Machine-learning estimates, not calculations

{"formula": "cubic LaMg(111) on a tetragonal copper dialuminide (211) substrate", "xc": "ML-r²SCAN+rVV10", "work of separation [J/m²]": 2.35}
{"formula": "Fm-3m LuS(100) on Fd-3m HfMo2(100)", "xc": "ML-r²SCAN+rVV10", "work of separation [J/m²]": 2.86}
{"formula": "fcc nickel(111) on a trigonal Ge₂As₂Te₅(0001) substrate", "xc": "ML-r²SCAN+rVV10", "remark": "this method failed a lab check: work of separation", "work of separation [J/m²]": 1.74}
{"formula": "orthorhombic scandium monogermanide (001) on a rock-salt potassium iodide (100) substrate", "xc": "ML-r²SCAN+rVV10", "remark": "this method failed a lab check: work of separation", "work of separation [J/m²]": 0.49}
{"formula": "aluminum(001) deposited on dinickel silicide (101)", "xc": "ML-r²SCAN+rVV10", "remark": "this method has passed no lab check, and failed one on pairs that react", "work of separation [J/m²]": 3.19}
{"formula": "tetragonal Ti₅Te₄(110) on a tetragonal zirconia(001) substrate", "xc": "ML-r²SCAN+rVV10", "remark": "this method failed a lab check: work of separation", "work of separation [J/m²]": 1.02}
{"formula": "trigonal selenium(10-10) on a rhombohedral antimony telluride (0001) substrate", "xc": "ML-r²SCAN+rVV10", "work of separation [J/m²]": 0.25}
{"formula": "tetragonal cobalt distannide (110) on a CaCu5-type YCo₅(11-21) substrate", "xc": "ML-r²SCAN+rVV10", "work of separation [J/m²]": 2.99}
{"formula": "rutile ruthenium dioxide (110) on a PbFCl-type lanthanum fluorosulfide (001) substrate", "xc": "ML-r²SCAN+rVV10", "remark": "this method failed a lab check: work of separation", "work of separation [J/m²]": 1.09}
{"formula": "rock-salt magnesium oxide (100) on a defect chalcopyrite zinc indium selenide (001) substrate", "xc": "ML-r²SCAN+rVV10", "work of separation [J/m²]": 0.65}
{"formula": "kagome CoSn(10-10) on a rhombohedral arsenic(0001) substrate", "xc": "ML-r²SCAN+rVV10", "work of separation [J/m²]": 1.37}
{"formula": "cubic silicon(111) on a rhombohedral aluminum fluoride (10-14) substrate", "xc": "ML-r²SCAN+rVV10", "work of separation [J/m²]": 1}
{"formula": "tetragonal diiron boride (101) on a tetragonal copper dialuminide (101) substrate", "xc": "ML-r²SCAN+rVV10", "work of separation [J/m²]": 3.41}
{"formula": "fcc aluminum(110) on a trigonal Ge₂As₂Te₅(0001) substrate", "xc": "ML-r²SCAN+rVV10", "remark": "this method failed a lab check: work of separation", "work of separation [J/m²]": 0.67}
{"formula": "fluorite-type praseodymium dihydride (111) on an α-MoGe₂(101) substrate", "xc": "ML-r²SCAN+rVV10", "work of separation [J/m²]": 2.22}
{"formula": "cubic SrMg(110) on an orthorhombic lanthanum scandate (001) substrate", "xc": "ML-r²SCAN+rVV10", "remark": "this method failed a lab check: work of separation", "work of separation [J/m²]": 1.48}
{"formula": "tetragonal barium molybdate (001) on a tetragonal Cu₂HgGeS₄(001) substrate", "xc": "ML-r²SCAN+rVV10", "work of separation [J/m²]": 0.55}
{"formula": "L10 platinum manganese (101) on a rock-salt potassium hydride (100) substrate", "xc": "ML-r²SCAN+rVV10", "remark": "this method failed a lab check: work of separation", "work of separation [J/m²]": 0.87}
{"formula": "P63/mmc Ho(10-11) on Fm-3m La(111)", "xc": "ML-r²SCAN+rVV10", "work of separation [J/m²]": 1.96}
{"formula": "P21/c Co2Al9(001) on Fm-3m LaSe(100)", "xc": "ML-r²SCAN+rVV10", "work of separation [J/m²]": 1.69}
{"formula": "tetragonal copper indium diselenide (101) on a rhombohedral magnesium cyanamide (01-12) substrate", "xc": "ML-r²SCAN+rVV10", "work of separation [J/m²]": 0.43}
{"formula": "fcc lead(100) on a hexagonal cadmium selenide (10-10) substrate", "xc": "ML-r²SCAN+rVV10", "remark": "this method failed a lab check: work of separation", "work of separation [J/m²]": 0.49}
{"formula": "cubic cobalt monosilicide (100) on a hexagonal vanadium diboride (10-12) substrate", "xc": "ML-r²SCAN+rVV10", "work of separation [J/m²]": 4.05}
{"formula": "monoclinic cobalt monogermanide (100) on a rhombohedral SrSn₂As₂(0001) substrate", "xc": "ML-r²SCAN+rVV10", "work of separation [J/m²]": 1.32}
{"formula": "marcasite-type nickel diantimonide (101) on an orthorhombic platinum digermanide (101) substrate", "xc": "ML-r²SCAN+rVV10", "work of separation [J/m²]": 1.96}
{"formula": "cubic Ni₃Ge(100) on a tetragonal hafnium dihydride (112) substrate", "xc": "ML-r²SCAN+rVV10", "work of separation [J/m²]": 3.82}
{"formula": "rhenium(0001) deposited on TiAl-terminated Ti₃AlC(111)", "xc": "ML-r²SCAN+rVV10", "remark": "this method has passed no lab check, and failed one on pairs that react", "work of separation [J/m²]": 5.19}
{"formula": "orthorhombic Ba₂ZnBi₂(010) on an orthorhombic Ag₂BaSnSe₄(001) substrate", "xc": "ML-r²SCAN+rVV10", "work of separation [J/m²]": 0.63}
{"formula": "Cd(0001) on PbO(001) (litharge structure)", "xc": "ML-r²SCAN+rVV10", "remark": "this method failed a lab check: a work of adhesion's change between two substrates", "work of separation [J/m²]": 0.42}
{"formula": "α-SrUO₄(01-12) on a tetragonal SrTiN₂(001) substrate", "xc": "ML-r²SCAN+rVV10", "work of separation [J/m²]": 0.95}
{"formula": "B2 TiRe(100) on a fcc lead(100) substrate", "xc": "ML-r²SCAN+rVV10", "work of separation [J/m²]": 2.69}
{"formula": "rock-salt thorium monoselenide (100) on a cubic titanium carbide (100) substrate", "xc": "ML-r²SCAN+rVV10", "work of separation [J/m²]": 1.67}